Estimated by a model fitted to DFT

Task: estimate the ML-estimated r²SCAN+rVV10 result for P63/mmc Ru(10-10) on Pa-3 PtP2(110) (remark: this method failed a lab check: work of separation).
Answer: work of separation 3.7 J/m2

Task: estimate the ML-estimated r²SCAN+rVV10 result for Ni3Sn4(001) (C2/m)/Na(111) (Im-3m).
Answer: work of separation 1.1 J/m2

Q: What does ML-estimated r²SCAN+rVV10 give for Nb3Ge(100) (Pm-3n)/Th(110) (Fm-3m)?
A: The work of separation is 3.3 J/m2.

Q: What does ML-estimated r²SCAN+rVV10 give for Tm(10-11) (P63/mmc)/MoP2(010) (Cmc21)?
A: The work of separation is 3.6 J/m2.

Q: What does ML-estimated r²SCAN+rVV10 give for CuGaSe2(110) (I-42d)/SrN2O6(110) (Pa-3)?
A: The work of separation is 0.3 J/m2.

Q: What does ML-estimated r²SCAN+rVV10 give for InBi(001) (P4/nmm)/Ag(110) (Fm-3m)?
A: The work of separation is 1.1 J/m2.

Q: What does ML-estimated r²SCAN+rVV10 give for Bi4Se3(0001) (R-3m)/In6S7(100) (P21/m) (remark: this method failed a lab check: work of separation)?
A: The work of separation is 0.4 J/m2.

Task: estimate the ML-estimated r²SCAN+rVV10 result for LaB6(111) (Pm-3m)/Rb2Se(111) (Fm-3m) (remark: this method failed a lab check: work of separation).
Answer: work of separation 0.8 J/m2

Q: What does ML-estimated r²SCAN+rVV10 give for Os(0001) (P63/mmc)/SnO2(100) (P42/mnm) (remark: this method failed a lab check: work of separation)?
A: The work of separation is 1.9 J/m2.

Task: estimate the ML-estimated r²SCAN+rVV10 result for Pm-3n Mo3Ga(110) on P4132 Mo3Al2C(110).
Answer: work of separation 5.1 J/m2

Task: estimate the ML-estimated r²SCAN+rVV10 result for Hf5Si3(0001) (P63/mcm)/Ag2BaSnS4(010) (I222) (remark: this method failed a lab check: work of separation).
Answer: work of separation 2.6 J/m2

Task: estimate the ML-estimated r²SCAN+rVV10 result for Ni2Si(101) (Pnma)/BaMg2Bi2(10-11) (P-3m1) (remark: this method failed a lab check: work of separation).
Answer: work of separation 1.4 J/m2

Task: estimate the ML-estimated r²SCAN+rVV10 result for CuZn(110) on AlF3(11−20) (rhombohedral trifluoride structure) (remark: this method failed a lab check: a work of adhesion's change between two substrates).
Answer: work of separation 0.3 J/m2

Task: estimate the ML-estimated r²SCAN+rVV10 result for PtSn2(110) (Fm-3m)/AlAs(110) (F-43m) (remark: this method failed a lab check: work of separation).
Answer: work of separation 0.9 J/m2

Q: What does ML-estimated r²SCAN+rVV10 give for Fm-3m NiSi2(110) on Pm-3m Ti3InN(100)?
A: The work of separation is 2.9 J/m2.

Q: What does ML-estimated r²SCAN+rVV10 give for Fm-3m HoTe(100) on C2/m Gd3BiO3(100) (remark: this method failed a lab check: work of separation)?
A: The work of separation is 1.1 J/m2.